{"compound": "SnSe3", "space_group": "P-421m", "system": "(001) surface", "method": "ML-r2SCAN+rVV10", "surface energy [J/m2]": 0.16}
{"compound": "KNbO3/AgSbO3 heterostructure (substrate: SrTiO3(001))", "method": "an ML model of a dielectric-dependent hybrid + SOC", "remark": "this method failed a lab check", "electron barrier from the first layer into the second [eV]": -1.40}
{"compound": "amorphous SiO2/HfO2 with an oxide layer of 75% Nd and 25% Na", "method": "ML-r²SCAN", "remark": "a learned potential made the glass; this method failed a lab check; the HfO2 is largely crystalline", "threshold shift [V]": -0.926}
{"compound": "Ru3Te5", "space_group": "R-3m, No. 166", "system": "(10-11)-oriented surface", "method": "ML-r2SCAN+rVV10", "work function [eV]": 4.81}
{"compound": "Ga2V3ScO9", "space_group": "P2_1/m, No. 11", "method": "ML-r2SCAN+U and HSE06", "static permittivity": 13.5}
{"compound": "PbSn2C3O9", "space_group": "R-3, No. 148", "method": "ML-r2SCAN and r2SCAN+rVV10", "static permittivity": 21.0}
{"compound": "AlNb4V5", "space_group": "C2/m, No. 12", "method": "ML-r2SCAN+rVV10", "shear modulus [GPa]": 51}
{"compound": "PbTiO3/Sr0.5Ba0.5TiO3 heterostructure (substrate: AgSbO3(001))", "method": "an ML model of a dielectric-dependent hybrid + SOC", "remark": "this method failed a lab check", "hole barrier from the first layer into the second [eV]": 0.89}
{"compound": "amorphous Si0.35Zr0.33Nb0.32O2.16", "method": "ML-r2SCAN+rVV10", "remark": "a learned potential made the glass", "Young's modulus [GPa]": 79}
{"compound": "P63/mmc Ti3AlC2(0001) on Fd-3m La2Sn2O7(100)", "method": "ML-r2SCAN+rVV10 with HSE06 band edges", "remark": "this method failed a lab check", "electron barrier [eV]": 0.31}
{"compound": "Cr3Al2Na5O10", "space_group": "I-43d, No. 220", "method": "ML-HSE", "predicted band gap [eV]": 4.62}
{"compound": "Y2Pt3Si", "space_group": "Pc", "method": "ML-r²SCAN", "energy of formation [eV/atom]": -1.28}
{"compound": "Y8ScAl7O24", "space_group": "P-1", "method": "ML-r²SCAN", "predicted band gap [eV]": 5.71}
{"compound": "SnCdTe2", "space_group": "R3m, No. 160", "method": "ML-r2SCAN+rVV10", "shear modulus [GPa]": 12.2}
{"compound": "In5CoCe", "space_group": "P4/mmm, No. 123", "system": "(212)-oriented surface", "method": "ML-r²SCAN", "surface energy [J/m2]": 0.97}
{"compound": "Sr2FeTe4", "space_group": "Amm2", "method": "ML-r2SCAN+U", "predicted band gap [eV]": 0.00}
{"compound": "BiErBa2O6", "space_group": "C2/m, No. 12", "system": "Ca_Er", "method": "an ML model of the study of a defect (r2SCAN, against HSE06's band edges)", "remark": "further charges may be stable", "defect's formation energy in mid-gap, under the growth that favours it [eV]": 0.07}
{"compound": "Pd2YSi", "space_group": "Pnma, No. 62", "system": "v_Si⁰, Si-rich chemical potentials", "method": "ML-r²SCAN", "defect formation energy [eV]": 2.36}
{"compound": "Ba3Fe2O6", "space_group": "I4/mmm", "method": "ML-r2SCAN+U", "mean electron mass [m_e]": 1.14}
{"compound": "magnesium bromide (MgBr2)", "space_group": "P-3m1, No. 164", "method": "ML-HSE", "predicted band gap [eV]": 5.59}
{"compound": "Al9Ir2Y3", "space_group": "Immm, No. 71", "system": "(141)-oriented surface", "method": "ML-GGA-PBEsol", "surface energy [J/m2]": 1.60}
{"compound": "BaSnO3/K0.5Ag0.5TaO3 on SrSnO3(001)", "method": "an ML model of a dielectric-dependent hybrid + SOC", "remark": "this method failed a lab check", "hole barrier from the first layer into the second [eV]": -0.65}
{"compound": "GaRh5Zr2", "space_group": "Pbam, No. 55", "method": "ML-r²SCAN", "plasma frequency [eV]": 3.16}
{"compound": "NaSbO3/NaSb0.5Ta0.5O3 heterostructure (substrate: SrTiO3(001))", "method": "an ML model of a dielectric-dependent hybrid + SOC", "remark": "this method failed a lab check", "electron barrier from the first layer into the second [eV]": 2.10}
{"compound": "Ca2SnO4(010) [Pbam] on SiO2(01-11) [P3_221], lattice match 2", "method": "ML-r2SCAN+rVV10", "remark": "this method failed a lab check", "work of separation [J/m²]": 2.45}
{"compound": "GaTe monolayer/Pd(111) interface", "method": "ML-r2SCAN+rVV10 with HSE06 band edges", "remark": "this method failed a lab check", "electron barrier [eV]": 0.97}
{"compound": "amorphous Hf0.55Sr0.26Nb0.19O1.83", "method": "ML-r2SCAN+rVV10", "remark": "a learned potential made the glass", "density [g/cm³]": 7.06}
{"compound": "amorphous Si89Al11 oxynitride with 77% N", "method": "ML-r2SCAN with HSE06's shift", "remark": "a learned potential made the glass; this method failed a lab check", "predicted Tauc gap [eV]": 4.83}
{"compound": "amorphous silicon yttrium aluminum oxynitride (Si0.64Y0.22Al0.14O1.047N0.516)", "method": "ML-r²SCAN", "remark": "a learned potential made the glass", "predicted gap with tail states [eV]": 3.61}
{"compound": "TbAlZn4", "space_group": "Pbam", "method": "ML-r²SCAN", "plasma frequency [eV]": 4.40}
{"compound": "InBi2O4F", "space_group": "P4/mmm, No. 123", "method": "ML-r²SCAN", "static permittivity": 33.3}
{"compound": "C4H14F4N2Si", "space_group": "P2_1/c, No. 14", "system": "v_H", "method": "ML-HSE", "remark": "further charges may be stable", "transition level above valence band (+1/0) [eV]": 2.41}